Q: What does ML-r2SCAN+rVV10 give for amorphous N39Hf34La27 oxide (remark: a learned potential made the glass)?
A: The E_form is -2.97 eV atom⁻¹.